Compound; Space group; Theory; Remark; Result
Ga21Sb20Se59 glass; -; ML-r2SCAN+D3; a learned potential made the glass; ΔEf -0.4 eV per atom
GaAs0.0625Sb0.9375/Zn0.5625Cd0.3125Mg0.125Se on Zn0.625Cd0.375Se(001); -; ML-HSE06 + spin-orbit coupling; this method failed a lab check; conduction-band offset (Zn0.5625Cd0.3125Mg0.125Se minus GaAs0.0625Sb0.9375) -0.4 eV
amorphous In52Zn32Ag10Ga6 oxide; -; ML-r2SCAN+rVV10; a learned potential made the glass; elastic modulus 98 GPa
Pt2Pd4Sn3S18; Cmcm, orthorhombic; ML-HSE06, on the structure from r2SCAN+rVV10; -; high-frequency dielectric constant (HSE06) 10